# Neural-network predictions for materials that may not exist (not first-principles results)

Calculations on PbMgO3 (R3c) with ML-DFT (r2SCAN) yield an E_CB2 − E_CB1 of 3.87 eV.
With ML-r²SCAN+rVV10, we obtain for Mg3GaAs3 (Pnma) an E_CB2 − E_CB1 of 0.07 eV.
Calculations on Zn3Sb2P4 (P-1) with ML-r²SCAN+rVV10 yield an E_CB2 − E_CB1 of 0.28 eV.
With ML-r²SCAN+rVV10, we obtain for BaAgVTe4 (P21/m) an E_CB2 − E_CB1 of 0.04 eV.
With ML-r²SCAN+rVV10, we obtain for O8H14F3PI (P-1) an E_CB2 − E_CB1 of 1.00 eV.
With ML-DFT (r2SCAN), we obtain for Li2USeO6 (P42/m) an E_CB2 − E_CB1 of 0.03 eV.
Calculations on Cs3Sc(BO3)2 (C2) with ML-DFT (r2SCAN) yield an E_CB2 − E_CB1 of 0.83 eV.
Calculations on RbPbVO4 (P21/m) with ML-DFT (r2SCAN) yield an E_CB2 − E_CB1 of 0.04 eV.
Calculations on Mg5SiO4(PO4)2 (P212121) with ML-DFT (r2SCAN) yield an E_CB2 − E_CB1 of 1.14 eV.
With ML-r²SCAN+rVV10, we obtain for CsBiMgBr6 (P312) an E_CB2 − E_CB1 of 0.24 eV.
Calculations on Tm(NO3)3 (P21/c) with ML-r²SCAN+rVV10 yield an E_CB2 − E_CB1 of 0.02 eV.
With ML-DFT (r2SCAN), we obtain for MgBe2N2 (P-3m1) an E_CB2 − E_CB1 of 2.39 eV.
Calculations on C17H10OF4N3 (P-1) with ML-r²SCAN+rVV10 yield an E_CB2 − E_CB1 of 0.50 eV.
Calculations on SnCl2F2 (P21) with ML-r²SCAN+rVV10 yield an E_CB2 − E_CB1 of 1.07 eV.
Calculations on CuAlC2Se6 (R3) with ML-r²SCAN+rVV10 yield an E_CB2 − E_CB1 of 0.53 eV.
With ML-r²SCAN+rVV10, we obtain for KNa2VS4 (I-42m) an E_CB2 − E_CB1 of 0.19 eV.
With ML-DFT (r2SCAN), we obtain for BaP4O11 (Cmce) an E_CB2 − E_CB1 of 0.74 eV.
Calculations on WSeS (P63mc) with ML-DFT (r2SCAN) yield an E_CB2 − E_CB1 of 0.26 eV.
With ML-r²SCAN+rVV10, we obtain for SrReBr6 (C2/m) an E_CB2 − E_CB1 of 0.16 eV.
Calculations on InAsSeS3 (P1) with ML-r²SCAN+rVV10 yield an E_CB2 − E_CB1 of 0.84 eV.
Calculations on Na3Y3ZrSe8 (R-3m) with ML-DFT (r2SCAN) yield an E_CB2 − E_CB1 of 0.08 eV.
With ML-DFT (r2SCAN), we obtain for Am2W3O12 (C2/c) an E_CB2 − E_CB1 of 0.00 eV.
With ML-DFT (r2SCAN), we obtain for Ca4La4AlGa3O16 (P21/c) an E_CB2 − E_CB1 of 0.08 eV.
With ML-r²SCAN+rVV10, we obtain for TlHgIrBr6 (P-1) an E_CB2 − E_CB1 of 0.41 eV.
Calculations on Cs4Ca3H10 (I4/mmm) with ML-DFT (r2SCAN) yield an E_CB2 − E_CB1 of 0.12 eV.
Calculations on Sr3DyRhSe6 (R-3c) with ML-DFT (r2SCAN) yield an E_CB2 − E_CB1 of 0.00 eV.
Calculations on K2Ni3GeBi6MoO18 (Cm) with ML-DFT (r2SCAN) yield an E_CB2 − E_CB1 of 0.35 eV.
Calculations on CaZnHgI6 (C2/m) with ML-r²SCAN+rVV10 yield an E_CB2 − E_CB1 of 1.04 eV.
With ML-r²SCAN+rVV10, we obtain for C6H10O5 (C2) an E_CB2 − E_CB1 of 0.12 eV.
Calculations on NaMgScMoO6 (P21) with ML-DFT (r2SCAN) yield an E_CB2 − E_CB1 of 0.03 eV.
With ML-DFT (r2SCAN), we obtain for Rb2Ca(SeO3)2 (R-3m) an E_CB2 − E_CB1 of 0.17 eV.
Calculations on Sr2Pd2S5 (P21/c) with ML-DFT (r2SCAN) yield an E_CB2 − E_CB1 of 0.04 eV.